Cs2Fe2HfO20Si4Sr6 (space group R-3m) by ML-r²SCAN shifted to the HSE06 gap -> refractive index at 589 nm (across c) 1.81